Calculated results with some random noise added

When Ba on Hf's site next to a vacancy of O in monoclinic HfO2 is calculated with approximate HSE06 (remark: at or just beyond a band edge in HSE06), the thermodynamic -3/-4 level above the valence band is 5.96 eV.